Neural-network predictions for known or invented materials (not simulated directly)

formula & space group & method & C$_{44}$ [GPa] \\
\hline
monoclinic LiAg$_2$F$_6$ & C2/c, no. 15 & ML-r2SCAN meta-GGA & 19 \\
tetragonal ScNb & P4/nmm, no. 129 & ML-r2SCAN meta-GGA & 38 \\
Zr9GaGe8W7 & P4/mmm & ML-r2SCAN meta-GGA & 90 \\
tetragonal La$_{14}$Ti$_3$Al$_2$Sn$_3$Rh$_{18}$ & P4/mmm, no. 123 & ML-r2SCAN meta-GGA & 22 \\
Hf2Sc4NbPt4 & P-4 & ML-r2SCAN meta-GGA & 44 \\
orthorhombic Na$_2$H$_4$S$_3$ & Pmmn, no. 59 & ML-r2SCAN meta-GGA & 6 \\
orthorhombic Pr$_3$Sb$_4$Bi$_4$ & Immm, no. 71 & ML-r2SCAN meta-GGA & 15 \\
orthorhombic LiSc$_7$Al$_{12}$Ge$_4$ & Pmm2, no. 25 & ML-r2SCAN meta-GGA & 61 \\
tetragonal MgCdTe$_2$ & P-4m2, no. 115 & ML-r2SCAN+rVV10 and r2SCAN & 19 \\
cubic Ni$_6$ZnSn & Fm-3m, no. 225 & ML-r2SCAN meta-GGA & 120 \\
VCrPdTa & F-43m & ML-r2SCAN meta-GGA & 75 \\
Cs4CdGd2Cl12 & R-3m & ML-r2SCAN+rVV10 & 11 \\
monoclinic Sr$_2$PdPt & P2$_1$/m, no. 11 & ML-r2SCAN meta-GGA & 26 \\
ScHf2Al3 & P4/mmm & ML-r2SCAN meta-GGA & 99 \\
monoclinic Nd$_2$ThPt$_2$ & C2/m, no. 12 & ML-r2SCAN meta-GGA & 24 \\
hexagonal RhPdP & P-62m, no. 189 & ML-r2SCAN meta-GGA & 62 \\
hexagonal Ti$_6$RhS$_2$ & P-62m, no. 189 & ML-r2SCAN meta-GGA & 88 \\
CaLaSr2Co & P4/mmm & ML-r2SCAN meta-GGA & 14 \\
Sr2PtGe & Amm2 & ML-r2SCAN+rVV10 & 17 \\
tetragonal MnSn$_2$ & I4/mcm, no. 140 & ML-r2SCAN meta-GGA & 37 \\
Ce2Mo3O12 & C2/c & ML-r2SCAN+U & 28 \\
orthorhombic LiHf$_2$Ge$_3$ & Pnnm, no. 58 & ML-r2SCAN meta-GGA & 76 \\
CaYSn6 & P4/mmm & ML-r2SCAN meta-GGA & 27 \\
monoclinic TlCu(SeO$_4$)(OH) & P2$_1$/m, no. 11 & ML-r2SCAN+rVV10 & 15 \\